{"formula": "MnGaGe", "sg": "I4mm", "xc": "ML-r2SCAN meta-GGA", "vibrational free energy at 298 K [meV per atom]": -23}
{"formula": "LiTlThS3", "sg": "Cmcm", "xc": "ML-r2SCAN+rVV10", "vibrational free energy at 298 K [meV per atom]": -29}
{"formula": "AgAlSnTe4", "sg": "I-4", "xc": "ML-r2SCAN+rVV10", "vibrational free energy at 298 K [meV per atom]": -54}
{"formula": "Zn2AlPN4", "sg": "Pna2_1", "xc": "ML-r2SCAN meta-GGA", "vibrational free energy at 298 K [meV per atom]": 74}
{"formula": "SmAl3V2O11", "sg": "C2/c", "xc": "ML-r2SCAN meta-GGA", "vibrational free energy at 298 K [meV per atom]": 60}
{"formula": "GaMoSe4", "sg": "I4_1md", "xc": "ML-r2SCAN+U", "vibrational free energy at 298 K [meV per atom]": -28}
{"formula": "Rb2GeCl6", "sg": "Fm-3m", "xc": "ML-r2SCAN+rVV10", "vibrational free energy at 298 K [meV per atom]": -36}
{"formula": "KCoO2", "sg": "R-3m", "xc": "ML-r2SCAN meta-GGA", "vibrational free energy at 298 K [meV per atom]": 48}
{"formula": "BaO2", "sg": "C2/c", "xc": "ML-r2SCAN+rVV10", "vibrational free energy at 298 K [meV per atom]": 0}
{"formula": "NaBiO3", "sg": "C2/m", "xc": "ML-r2SCAN+U", "vibrational free energy at 298 K [meV per atom]": 23}
{"formula": "Rb3Ga9Te2Se13", "sg": "P1", "xc": "ML-r2SCAN meta-GGA", "vibrational free energy at 298 K [meV per atom]": -44}
{"formula": "Ba3Si2P2", "sg": "P2_1/m", "xc": "ML-r2SCAN+rVV10", "vibrational free energy at 298 K [meV per atom]": -28}
{"formula": "Mg2Nb3O8", "sg": "C2/m", "xc": "ML-r2SCAN+U", "vibrational free energy at 298 K [meV per atom]": 45}
{"formula": "GaVF4", "sg": "I41md", "xc": "ML-r2SCAN+U", "vibrational free energy at 298 K [meV per atom]": 1}
{"formula": "ordered Ba1.2Sr0.8HfF8", "sg": "P2_1", "xc": "ML-r2SCAN meta-GGA", "vibrational free energy at 298 K [meV per atom]": 1}
{"formula": "Fe7NiAs2Pd2O10", "sg": "P-6", "xc": "ML-r2SCAN meta-GGA", "vibrational free energy at 298 K [meV per atom]": 22}